Ca6Ga6Si7O29 has an ML-estimated dielectric constant of approximately 10. Al6Zn4O13 has an ML-estimated dielectric constant of approximately 10. trigonal NiV2Ba3O9 [P-3m1, No. 164] has an ML-estimated dielectric constant of approximately 13. La2CoTi0.97Zn0.03O6 has an ML-estimated dielectric constant of approximately 28.